Surrogate-model predictions

1. cubic CuS2(100) with a cubic NbN(100) overlayer: estimated r2SCAN+rVV10 work of separation 1.77 J m-2
2. cubic Na(100) with a cubic Ta(100) overlayer: estimated r2SCAN+rVV10 work of separation 1.06 J m-2